{"formula": "LuVO3", "sg": "Pnma", "case": "neutral Lu vacancy, Lu-rich", "xc": "ML-r2SCAN+U", "E_f [eV]": 6.89}
{"formula": "divanadium trisulfide", "sg": "Fdd2", "case": "(100) surface plane", "xc": "ML-r2SCAN+rVV10", "γ_surf [J m⁻²]": 0.69}
{"formula": "K2CaCeTe4", "sg": "P2/m", "case": "V(Ce) migration, ion charge: 2, path: the easiest", "xc": "ML-r2SCAN+rVV10 on a learned potential's paths", "migration energy ΔE_m [eV]": 1.52}
{"formula": "GeMoS4", "sg": "P2_1/c", "xc": "ML-r2SCAN+U", "B_0 [GPa]": 27.1}
{"formula": "NaTa0.25Sb0.75O3/SrSn0.5Ti0.5O3 on SrTiO3(001)", "xc": "an ML model of a dielectric-dependent hybrid+SOC", "remark": "this method failed a lab check", "valence band offset ΔE_v (positive if lower in SrSn0.5Ti0.5O3) [eV]": -0.42}
{"formula": "ordered Sn0.5Ge0.5O2", "sg": "I4_1md", "case": "Ge antisite on the Sn site", "xc": "ML-r2SCAN with HSE06 band edges", "remark": "further charges may be stable", "(+/0) defect level above the top of the valence band [eV]": 0.44}
{"formula": "NiRhCu", "sg": "P42/n", "case": "(100) surface", "xc": "ML-r2SCAN", "γ_surf [J m⁻²]": 2.14}
{"formula": "AgMg(110)/lanthanum indate (001) (orthorhombic perovskite type) interface", "xc": "ML-r2SCAN+rVV10 with HSE06 band edges", "barrier height Φ_Bn [eV]": 1.14}
{"formula": "HoMgCrSnS6", "sg": "Pc", "xc": "ML-r2SCAN+U", "effective mass (holes) [m0]": 2.10}
{"formula": "lead(111)/potassium tantalate (110) (cubic perovskite type) interface", "xc": "ML-r2SCAN+rVV10", "remark": "this method failed a lab check", "work of separation [J m⁻²]": 0.39}
{"formula": "RhCa2", "sg": "P-3m1", "xc": "ML-r2SCAN", "estimated band gap [eV]": 0.00}
{"formula": "Ca6YScCo2O12", "sg": "P2_1/c", "xc": "ML-GW (G₀W₀@r2SCAN)", "estimated band gap [eV]": 2.76}